Estimated by a model fitted to DFT

estimated r2SCAN+rVV10 run on Co₂MnSn (111) on top of ThS₂ (001) (remark: this method failed a lab check: work of separation) finished: separation work = 2.54 J m⁻²
estimated r2SCAN+rVV10 run on Pnma LaInO3(001) on Fd-3m ZnGa2O4(110) finished: separation work = 2.43 J m⁻²
estimated r2SCAN+rVV10 run on MgPd (111) on top of HfRu (110) finished: separation work = 3.26 J m⁻²
estimated r2SCAN+rVV10 run on Ti (0001) on top of Ag₂ZnSiS₄ (010) (remark: this method failed a lab check: work of separation) finished: separation work = 2.33 J m⁻²
estimated r2SCAN+rVV10 run on Ni₂Si (001) on top of Ti (0001) finished: separation work = 4.82 J m⁻²
estimated r2SCAN+rVV10 run on DyCl₃ (001) on top of SrGa₄O₇ (100) finished: separation work = 0.36 J m⁻²
estimated r2SCAN+rVV10 run on GdSb (100) on top of NbSe₂ (0001) finished: separation work = 1.58 J m⁻²
estimated r2SCAN+rVV10 run on AcH₂ (111) on top of GeSe (001) (remark: this method failed a lab check: work of separation) finished: separation work = 1.06 J m⁻²